Machine-learning estimates for real and hypothetical materials:

Co with In in solid solution (450 K) by ML-r2SCAN => free energy of grain boundary segregation -0.7 eV
Zn8BN8P in P3m1, No. 156 by ML-GW (G₀W₀@r²SCAN) => estimated band gap Eg 1.7 eV
AgCu2Mg8 in C2/m, No. 12 by ML-r2SCAN => unscreened plasma frequency 6.4 eV
LaOBr (001) deposited on CsF (100) by ML-r²SCAN+rVV10 (remark: this method failed a lab check) => work of separation (WoS) 0.2 J/m^2